Surrogate-model predictions

tetragonal Gd2BiO2(001)/tetragonal YSi2(103) interface
functional: surrogate r²SCAN+rVV10
work of interfacial separation: 2.01 J/m^2

Ba(110) on Ti-ended Ti3AlC2(0001) (312 MAX structure)
functional: surrogate r²SCAN+rVV10
remark: this method has passed no lab check, and failed one on pairs that react
work of separation (WoS): 1.71 J/m^2

P63/mmc Hf2S(0001) on Fm-3m NbC(100)
functional: surrogate r²SCAN+rVV10
work of interfacial separation: 3.65 J/m^2

cubic LaNi2(111)/cubic LiGa(111) interface
functional: surrogate r²SCAN+rVV10
work of interfacial separation: 1.81 J/m^2

cubic ZrN(100)/hexagonal MnSb(10-10) interface
functional: surrogate r²SCAN+rVV10
work of interfacial separation: 1.05 J/m^2

orthorhombic RuB2(100)/cubic DyH2(110) interface
functional: surrogate r²SCAN+rVV10
work of interfacial separation: 2.19 J/m^2

tetragonal Mo5Si3(100)/monoclinic MgWO4(010) interface
functional: surrogate r²SCAN+rVV10
remark: this method failed a lab check: work of separation
work of interfacial separation: 1.11 J/m^2

tetragonal TiAl(101)/rhombohedral ZnPdF6(01-12) interface
functional: surrogate r²SCAN+rVV10
remark: this method failed a lab check: work of separation
work of interfacial separation: 5.93 J/m^2

I4/mmm WSi2(110) on F-43m GaN(110)
functional: surrogate r²SCAN+rVV10
remark: this method failed a lab check: work of separation
work of interfacial separation: 2.29 J/m^2

tetragonal AgInS2(110)/rhombohedral LiRhO2(10-14) interface
functional: surrogate r²SCAN+rVV10
work of interfacial separation: 1.24 J/m^2

Fm-3m Pd(111) on P-3m1 Ni2In3(0001)
functional: surrogate r²SCAN+rVV10
work of interfacial separation: 3.21 J/m^2

cubic TaC(100)/tetragonal Mo2N(101) interface
functional: surrogate r²SCAN+rVV10
work of interfacial separation: 3.53 J/m^2

hexagonal ZrB2(0001)/cubic InTe(111) interface
functional: surrogate r²SCAN+rVV10
work of interfacial separation: 2.7 J/m^2

Pa-3 RuS2(100) on Fd-3m Co3O4(100)
functional: surrogate r²SCAN+rVV10
work of interfacial separation: 2.14 J/m^2

cubic Ag(110)/tetragonal Tb2O2Te(102) interface
functional: surrogate r²SCAN+rVV10
remark: this method failed a lab check: work of separation
work of interfacial separation: 0.98 J/m^2

C2/m Pt3Si(11-1) on P213 RhSi(111)
functional: surrogate r²SCAN+rVV10
work of interfacial separation: 3.6 J/m^2

Pm-3m BaSnO3(100) on Fm-3m CaS(100)
functional: surrogate r²SCAN+rVV10
work of interfacial separation: 1.89 J/m^2

tetragonal AuI(001)/monoclinic ZnWO4(010) interface
functional: surrogate r²SCAN+rVV10
work of interfacial separation: 0.26 J/m^2

I4/mmm MoSi2(110) on I4/mmm TaNi2(110)
functional: surrogate r²SCAN+rVV10
work of interfacial separation: 4.79 J/m^2

orthorhombic ZrSi(001)/cubic ZnTe(110) interface
functional: surrogate r²SCAN+rVV10
remark: this method failed a lab check: work of separation
work of interfacial separation: 1.05 J/m^2

hexagonal MoS2(0001)/hexagonal AlN(11-20) interface
functional: surrogate r²SCAN+rVV10
work of interfacial separation: 0.4 J/m^2

Pt3Sn(111) on TaN(10−11) (ε-TaN structure)
functional: surrogate r²SCAN+rVV10
remark: this method has passed no lab check, and failed one on pairs that react
work of separation (WoS): 3.05 J/m^2

tetragonal BaO2(001)/tetragonal HgI2(001) interface
functional: surrogate r²SCAN+rVV10
work of interfacial separation: 0.3 J/m^2

cubic MgPd(110)/cubic ZrCoBi(110) interface
functional: surrogate r²SCAN+rVV10
remark: this method failed a lab check: work of separation
work of interfacial separation: 2.5 J/m^2

cubic Pb(100)/tetragonal CuAl2(110) interface
functional: surrogate r²SCAN+rVV10
work of interfacial separation: 1.31 J/m^2

Pmmn Cu3Ge(100) on P4/mmm TaRu(101)
functional: surrogate r²SCAN+rVV10
work of interfacial separation: 3.66 J/m^2

hexagonal YB2(10-11)/cubic NbRh3(111) interface
functional: surrogate r²SCAN+rVV10
work of interfacial separation: 3.82 J/m^2

tetragonal Ta2Se(001)/hexagonal Zn(10-10) interface
functional: surrogate r²SCAN+rVV10
work of interfacial separation: 0.63 J/m^2

cubic Na(110)/hexagonal SrP(10-10) interface
functional: surrogate r²SCAN+rVV10
remark: this method failed a lab check: work of separation
work of interfacial separation: 0.79 J/m^2

I4/mcm TiSb2(101) on Pm-3m PrHg(111)
functional: surrogate r²SCAN+rVV10
work of interfacial separation: 2.06 J/m^2

tetragonal AgGaSe2(110)/rhombohedral RbErO2(0001) interface
functional: surrogate r²SCAN+rVV10
work of interfacial separation: 0.29 J/m^2

orthorhombic K2S3(100)/orthorhombic K2Se3(100) interface
functional: surrogate r²SCAN+rVV10
work of interfacial separation: 0.75 J/m^2